These calculated values have been blurred a little, so none is exact.

Approximate r2SCAN+rVV10 with HSE06 band edges predicts the ΔE$_{c}$ (film relative to the substrate) for GaP(110)/SrN$_{6}$(001) to be about -0.91 eV.
The table lists the approximate r2SCAN+rVV10 with HSE06 band edges ΔE$_{c}$ (film relative to the substrate) for MoSe$_{2}$(0001)/WSe$_{2}$(0001) as -0.14 eV.
For the ΔE$_{c}$ (film relative to the substrate) for F-43m GaSb(100) on Pbcn Rh2S3(100), the approximate r2SCAN+rVV10 with HSE06 band edges value is about -0.26 eV.
For PbS(100)/Pb$_{2}$OClF(010), the approximate r2SCAN+rVV10 with HSE06 band edges ΔE$_{c}$ (film relative to the substrate) is about 0.20 eV.
For the ΔE$_{c}$ (film relative to the substrate) for C2/c Nb2O5(100) on R-3m GeSb2Te4(0001), the approximate r2SCAN+rVV10 with HSE06 band edges value is about 0.25 eV.
Going by approximate r2SCAN+rVV10 with HSE06 band edges, the ΔE$_{c}$ (film relative to the substrate) for LaP(100)/InSb(100) should be 0.41 eV.
Note on InSe(0001) (P6$_{3}$/mmc)/In$_{4}$Sn$_{3}$O$_{12}$(001): ΔE$_{c}$ (film relative to the substrate) with approximate r2SCAN+rVV10 with HSE06 band edges is 0.05 eV.
What does approximate r2SCAN+rVV10 with HSE06 band edges give for the ΔE$_{c}$ (film relative to the substrate) of Si$_{2}$N$_{2}$O(110)/AlGaN$_{2}$(010) [wurtzite (10-10)]? 1.4 eV.
